Estimates, from a fitted model

# ML-estimated fundamental gap [electron-volts]; ML-estimated formation enthalpy [eV/atom]; ML-estimated room-temperature thermal conductivity [W/(cm K)]; ML-estimated modulus of compression [GPa]
Ba3Si0.5Ge0.5O is 0.52 -1.44 0.0053 42
H1.8F0.2 is 12.20 -0.15 0.0317 1.9
ScZr1.2Mn0.8N3 is 1.14 -1.69 0.072 200
Al0.92Ga0.08N is 5.76 -1.57 0.318 210
SrAl2S4 is 4.96 -1.74 0.0229 42
Sr0.4Eu0.001MgSi2.599O6 is 7.62 -3.22 0.0384 130
Na2Cd3Si2Se8 is 2.58 -0.82 0.0081 31
rhombohedral CsSn0.07Ge0.93Br3 (R3m, rhombohedral) is 2.38 -1.29 0.00419 14
triclinic As2H6NiO7 (P-1, triclinic) is 4.04 -1.11 0.0162 34
Ba3Dy2P4O16 is 6.92 -3.31 0.0166 78
Mn5Sb8S17 is 1.24 -0.54 0.0151 28
FeRh2O4 is 1.70 -1.14 0.076 190
Ti0.99Mo0.01Cl4 is 3.47 -1.72 0.0136 7.1
BaCaMgAs2 is 1.41 -1.22 0.0149 43
Ba2AuSi3 is 0.29 -0.64 0.0293 57
Na0.4Rb0.6F is 10.09 -2.91 0.0172 34
Rb3Ce2LaS6 is 2.53 -2.13 0.0129 39
K5Zr2Al2Br19 is 3.54 -1.74 0.00447 11
Tb2SI2O11 is 4.44 -1.93 0.0110 58
Ba1.8Pb0.2LuNbO6 is 3.45 -3.31 0.0220 150
Ti0.58Ru0.42S2 is 0.61 -1.05 0.079 54
InBi(SO3)3 is 3.75 -1.42 0.0134 32
KZrAsO5 is 4.75 -2.60 0.0264 67
La0.05Sm0.95AlSb2O8 is 3.83 -2.50 0.0484 160